Machine-learning estimates, not calculations

compound; system; functional; remark; result
sapphire (Al2O3); complex of Mg substituting for Al and substitutional Sn on the Al sublattice; ML-estimated HSE06; -; binding energy (positive if they attract) (Mg_Al(-1) + Sn_Al(+1) → Mg_Al–Sn_Al(0)) 0.57 eV
monoclinic HfO2; La at a Hf site paired with Na at a Hf site; ML-predicted HSE06; shallow levels aren't counted; transition level above valence band (-1/-2) 1.17 eV